Mn6Ba2O9 in No. 148, (2-1-16) face by ML-r²SCAN → ionisation energy 3.23 eV
crystalline NbScN2 deposited on ZrO2, with 7 O/nm² at the interface by ML-r²SCAN (remark: a learned potential made the glass; this method failed a lab check) → gate electrode EWF 4.47 eV
MgZnTeS in No. 149, calculated at 300 K by ML-r²SCAN → isotopically pure lattice thermal conductivity 8.0 W/mK
V3Re4Rh in Im-3m by ML-r²SCAN → elastic shear modulus 140 GPa
Gd3Zr4Co17P13 in No. 71 by ML-r²SCAN → estimated electronic band gap 0.00 eV
Mn6Ag7 in No. 166, (10-11) face by ML-RPBE → O adsorption energy (RPBE) -0.50 eV
LiHoTe2 in No. 166 by ML-HSE06 (remark: 4f levels left out) → estimated electronic band gap 1.51 eV
gallium(II) oxide in No. 44 by ML-r²SCAN → isotopically pure average lattice thermal conductivity at room temperature (r2SCAN, BTE) 34 W/mK
Rb2YP2S7 in C2, at 300 K by ML-r2SCAN+rVV10 → isotopically pure lattice thermal conductivity 0.58 W/mK
amorphous As37Si5Sb58 by an ML model of a learned potential → mass per unit volume 5.53 g/cm3
BiGa2Se4 in No. 126, V_Bi center, under the most favorable growth conditions for the defect by ML-r2SCAN with HSE06 band edges (remark: further charges may be stable) → defect formation energy E^f for a mid-gap Fermi level 1.05 eV
CaFeCl4 in No. 12 by ML-r2SCAN+U+rVV10 → effective mass of electrons 7.8 m_e
Ag2CdSe2 in No. 12, (2 0 -1) face by ML-r2SCAN+rVV10 → ionisation energy 5.41 eV
Sr4MgZrSbPd2 in No. 115, (1 1 4) face by ML-r²SCAN → surface energy 0.63 J/m^2
IrTa3O9 in P63, (10-10) surface by ML-r²SCAN → ionisation energy 6.21 eV
MgS(100)/Ba2ZnN2(001) heterojunction by ML-r2SCAN+rVV10 with HSE06 band edges → hole barrier from MgS into Ba2ZnN2 -1.18 eV
HNO3 in Pnma by ML-r2SCAN+rVV10 → elastic shear modulus 8.0 GPa
two-layer Bi2S3 by ML-r2SCAN+rVV10 (remark: this method failed a lab check) → energy per unit area required to separate the layers 0.271 J/m^2
La8Rh2Pt3 in No. 12 by ML-r²SCAN → plasma energy ħω_p 2.29 eV
Fe(110)/ML MoS2 junction by ML-r2SCAN+rVV10 → ideal work of separation (unrelaxed) 1.63 J/m^2
PbCoSeS in No. 63, (1 3 0) face, from the bulk band edges by ML-HSE06 → ionisation energy 5.36 eV
ScMnFeGe3 in Cmmm, Ge migration by the vacancy mechanism, path: the easiest by ML-r2SCAN on a learned potential's paths → migration energy barrier 0.65 eV
a-Al–Hf–O–N (23.2 at.% Al, 18.3 at.% Hf, 32.8 at.% O and 25.7 at.% N) by ML-r2SCAN+rVV10 (remark: a learned potential made the glass) → density (d) 6.66 g/cm3
amorphous SiO2/HfO2 with a mixed-oxide dipole layer (50% Ta, 50% Tm) by ML-r²SCAN (remark: a learned potential made the glass; this method failed a lab check; the HfO2 is largely crystalline) → threshold voltage shift -0.083 V
Sc3Fe7B2 in No. 166 by ML-r²SCAN → plasma energy ħω_p 2.53 eV
stannic sulfide in No. 166, Cl_S center by ML-DD-RSH-CAM (remark: further charges may be stable) → transition level ε(0/1+) measured from the VBM 2.45 eV
Hf3TiSb2P2 in No. 156 by ML-r²SCAN → incompressibility 126 GPa
YBO3(100)/LaCuOS(001) heterojunction by ML-r2SCAN+rVV10 with HSE06 band edges → hole barrier from YBO3 into LaCuOS -2.93 eV
MgIn2S4(100) with a SrTiO3(100) overlayer by ML-r2SCAN+rVV10 (remark: this method failed a lab check) → work per unit area to separate the interface into two free surfaces 0.79 J/m^2
SnW(PO4)2 in No. 12, (3 1 -1) face, from the bulk band edges by ML-HSE06 → ionisation energy 6.58 eV
a-NbBN (atomic ratio Nb:B:N = 79:15:6, 2.510 g/cc) by ML-r2SCAN+rVV10 (remark: a learned potential made the glass) → E_form -0.01 eV per atom
Zn(0001)/ML MoSe2 junction by ML-r2SCAN+rVV10 with HSE06 band edges (remark: this method failed a lab check) → E_c − E_F at the interface 0.57 eV